These calculated values have been blurred a little, so none is exact

polar orthorhombic HfO2, first-neighbour pair formed by the C-on-O substitution and an extra H atom between lattice sites by approximate HSE06 → binding energy (positive if they attract) (C_O(-2) + H_i(-1) → C_O–H_i(-3)) 0.22 eV
wurtzite AlN, complex of interstitial H and a N interstitial by approximate HSE06 → pair binding energy at total charge +1 1.63 eV
wurtzite GaN in P63mc, nearest-neighbor pair of Cd replacing a Ga atom and substitutional Ca on the Ga sublattice by approximate HSE06 → neutral-state association energy -0.01 eV
theta-Al2O3, H_i defect and Ga substituting for Al on neighbouring sites by approximate HSE06 → binding energy (positive if they attract) (between neutral defects) 0.18 eV
α-quartz SiO2, substitutional C on the Si site as a nearest neighbour of substitutional P on the Si site by approximate HSE06 (remark: the host may rearrange around C_Si–P_Si(-1)) → binding energy for C_Si(0) + P_Si(-1) → C_Si–P_Si(-1) 1.31 eV
zinc-blende SiC, nearest-neighbor pair of a P_Si substitution and O at a C site by approximate HSE06 → binding energy for E_F pinned at mid-gap -0.83 eV
HfZrO4 in Pc, Mg_Hf-N_O complex, an ordered alloy by approximate HSE06 → binding energy (positive if they attract) (Mg_Hf(-2) + N_O(+1) → Mg_Hf–N_O(-1)) 0.48 eV
silicon, As at a Si site paired with a missing Si atom by approximate HSE06 (remark: the host may rearrange around v_Si(-2)) → pair binding energy at total charge -1 1.46 eV
monoclinic ZrO2, 1NN complex of N at a site normally held by O with a single C atom replacing O by approximate HSE06 (remark: a level of C_O–N_O may be missing) → energy lowering upon pairing, C_O(+3) + N_O(-1) → C_O–N_O(+2) 2.52 eV